Machine-learning estimates (not calculations):

SiNb2Mo2S8 [P-3m1]
functional: ML-HSE06
predicted energy gap: 0.44 eV

Zn2SeS [P3m1], N on Se's site
functional: ML-HSE06
remark: further charges may be stable
(0/-) defect level above the top of the valence band: 0.10 eV

orthorhombic Rb$_{2}$PtS$_{2}$ (011) covered by rhombohedral RbDyO$_{2}$ (0001)
functional: ML-r2SCAN+rVV10 with HSE06 band edges
remark: 4f levels left out
E$_{v}$(film) - E$_{v}$(substrate): -0.54 eV

BaAcBS$_{4}$ [P2$_{1}$/m]
functional: ML-r2SCAN
ε$_{elec}$ from r2SCAN: 5.26

Ti$_{31}$Ir$_{56}$Pd$_{13}$ metallic glass
functional: ML-r2SCAN
remark: a learned potential made the glass; the modulus is about 15% above a fully relaxed glass's
Young's modulus: 156 GPa

a-Si$_{0.7}$Mg$_{0.3}$O$_{1.03}$N$_{0.44}$/4H-SiC
functional: ML-r2SCAN with hybrid band edges
remark: a learned potential made the glass; this method failed a lab check
conduction-band offset ΔE$_{c}$ (insulator relative to the semiconductor): 1.93 eV

TeRh$_{3}$B (110) surface [Pm$\bar{3}$m]
functional: an ML model of the study of adsorption in HSE06+D4 (starting from r2SCAN's structures)
E$_{ads}$(H) from HSE06+D4: -0.67 eV

MnZnCoGa [F$\bar{4}$3m]
functional: ML-r2SCAN
plasma energy ħω_p: 5.26 eV